| Crystal | Functional | Remark | Electron barrier [eV] |
|---|---|---|---|
| MoNi3/InAlAs2(001) | ML-r²SCAN with HSE06 band edges | this method failed a lab check | 0.64 |
| La2Ni3 on InP(001) | ML-r²SCAN with HSE06 band edges | this method failed a lab check | 0.02 |
| Fe3Si/β-Ga2O3(100) | ML-r²SCAN with HSE06 band edges | this method failed a lab check | 0.28 |
| VRh3/4H-SiC(000-1) | ML-r²SCAN with HSE06 band edges | this method failed a lab check | 1.33 |